Estimates, from a fitted model

# ML-estimated fundamental gap [electron volts]; ML-estimated incompressibility [GPa]; ML-estimated elastic modulus [GPa]; ML-estimated highest phonon frequency [cm⁻¹]; ML-estimated thermal conductivity κ [W/(m K)]
RuS1.75Se0.25 1.26 180 300 444 13.0
SrTe0.96O0.04 3.58 38 55 149 3.74
BeSiAg2Te4 1.84 45 50 452 0.94
Nb2PdS6 0.82 51 63 443 13.0
Mg2NdInSe5 2.07 51 63 289 1.04
Cs0.8Li0.2F 9.46 26 27 285 0.57
Na0.1K0.9NbSe2O7 3.91 30 57 931 1.47
KLiCdS2 2.92 36 50 352 2.10
Cu1.7Bi0.3O 1.61 79 39 599 1.49
triclinic KSbTe2 (P-1) 0.58 21 29 169 0.81
NdSeS2 1.58 53 69 380 2.71
Ti4Bi3S10 0.45 53 64 384 0.90
Cs1.92Rb0.08Na2PdO4 1.61 39 47 640 1.11
Sr3Ni5Fe2O11 (F-43m) 1.81 130 150 669 4.38
LaAgGeSe4 1.93 39 50 274 0.64
Nd2HfPd2Se9 0.75 58 65 249 1.22
K2.75Rb0.25TeH 3.31 16 25 703 1.06
Sm4Si2Se3O7 2.96 110 140 805 2.37
Cs2AgBiBr2.14I3.86 2.04 20 22 164 0.292
Mg0.05Ga1.95O3 5.06 190 220 770 10.3
Al3Te4 1.92 26 37 390 1.80
CoC2(SAs)2 1.71 23 37 1410 4.99
Al0.91Y0.09N 5.13 190 260 834 7.4
Te1.5V0.5O5 2.66 46 90 940 2.30
hexagonal RbCd0.7Zn0.3CO3F (P-6m2) 5.18 63 67 1470 1.62
Ti0.3Zr0.7O2 3.78 160 230 784 3.46
GeBSbSe4 1.58 24 34 637 1.11
Cs2Sn0.98Ga0.02I5.97 1.24 10 13 172 0.428
Dy2HfO5 5.11 150 190 734 4.26
NdAgSe2 1.65 57 63 180 0.92
K2InAlS4 3.47 26 31 464 1.39
Cd(NH3)2I2 3.52 16 19 2505 1.26